Estimates for ideal, clean interfaces

| Formula | Method | Interface separation energy [J/m^2] |
|---|---|---|
| P21/c Ca3WO6(001) on Pnma Sb2Se3(100) | ML-r2SCAN+rVV10 | 0.6 |